{"formula": "tetragonal ordered Mg0.5Zn0.5O", "sg": "I-42m, No. 121", "case": "evaluated at temperature T = 300 K", "xc": "ML-DFT-r2SCAN", "isotopically pure lattice thermal conductivity [W/(m K)]": 36}
{"formula": "trigonal BaGaGeH", "sg": "P3m1, No. 156", "case": "evaluated at temperature T = 300 K", "xc": "ML-DFT-r2SCAN", "isotopically pure lattice thermal conductivity [W/(m K)]": 7.9}
{"formula": "orthorhombic RbTiCdAs2", "sg": "Cmme, No. 67", "xc": "ML-r2SCAN+rVV10", "mean lattice thermal conductivity with one isotope of each element at 300 K by the Boltzmann equation in r2SCAN [W/(m K)]": 1.77}
{"formula": "tetragonal Mg2CaAl2As4", "sg": "I-4m2, No. 119", "case": "evaluated at temperature T = 300 K", "xc": "ML-r2SCAN+rVV10", "isotopically pure lattice thermal conductivity [W/(m K)]": 3.9}
{"formula": "GaAl3Sb4", "sg": "I-42m", "case": "at 300 K", "xc": "ML-r2SCAN+rVV10", "isotopically pure lattice thermal conductivity [W/(m K)]": 42}
{"formula": "WN2", "sg": "P6422", "case": "at 300 K", "xc": "ML-DFT-r2SCAN", "isotopically pure lattice thermal conductivity [W/(m K)]": 10.2}
{"formula": "monoclinic GdMg9WN9", "sg": "P21/m, No. 11", "case": "evaluated at temperature T = 300 K", "xc": "ML-DFT-r2SCAN", "isotopically pure lattice thermal conductivity [W/(m K)]": 5.1}
{"formula": "Er2HfOS4", "sg": "Pnma", "case": "temperature: 300", "xc": "ML-DFT-r2SCAN", "mean lattice thermal conductivity with one isotope of each element at 300 K by the Boltzmann equation in r2SCAN [W/(m K)]": 2.92}
{"formula": "tetragonal MgAu2O4", "sg": "I41/a, No. 88", "xc": "ML-DFT-r2SCAN", "mean lattice thermal conductivity with one isotope of each element at 300 K by the Boltzmann equation in r2SCAN [W/(m K)]": 5.2}
{"formula": "Ba3SrRu2O9", "sg": "P-3m1", "case": "at 300 K", "xc": "ML-DFT-r2SCAN", "isotopically pure lattice thermal conductivity [W/(m K)]": 2.15}
{"formula": "tetragonal Cs3Dy3TlAg2SbS10", "sg": "I-42m, No. 121", "case": "evaluated at temperature T = 300 K", "xc": "ML-DFT-r2SCAN", "isotopically pure lattice thermal conductivity [W/(m K)]": 0.56}
{"formula": "cubic HfRuTe", "sg": "F-43m, No. 216", "case": "evaluated at temperature T = 300 K", "xc": "ML-DFT-r2SCAN", "isotopically pure lattice thermal conductivity [W/(m K)]": 18.6}
{"formula": "monoclinic Th2NbI8F3", "sg": "Cm, No. 8", "case": "evaluated at temperature T = 300 K", "xc": "ML-DFT-r2SCAN", "isotopically pure lattice thermal conductivity [W/(m K)]": 1.02}
{"formula": "SnPb2S3", "sg": "P1", "case": "temperature: 300", "xc": "ML-r2SCAN+rVV10", "mean lattice thermal conductivity with one isotope of each element at 300 K by the Boltzmann equation in r2SCAN [W/(m K)]": 0.95}
{"formula": "ν-SmBO3", "case": "evaluated at temperature T = 300 K", "xc": "ML-DFT-r2SCAN", "isotopically pure lattice thermal conductivity [W/(m K)]": 2.88}
{"formula": "tetragonal Ba16TeS12O3", "sg": "I41, No. 80", "case": "evaluated at temperature T = 300 K", "xc": "ML-r2SCAN+rVV10", "isotopically pure lattice thermal conductivity [W/(m K)]": 1.55}